Estimates for ideal, clean interfaces

ML-r²SCAN+rVV10 gives the ZnTiO3 (0001) (ilmenite type)–Ba (110) interface (remark: this method failed a lab check: a work of adhesion's change between two substrates) an ideal work of separation of 1.76 J/m2.

ML-r²SCAN+rVV10 gives the MoSi2 (001) (molybdenum disilicide type)–CuAu (101) interface (remark: this method has passed no lab check, and failed one on pairs that react) an ideal work of separation of 2.8 J/m2.